Neural-network predictions for materials that may not exist (not first-principles results):

Crystal & Theory & Areal energy density of the interface [J/m^2] \\
\hline
ZrNi/CdTe (110) Schottky contact & ML-r2SCAN & 0.30 \\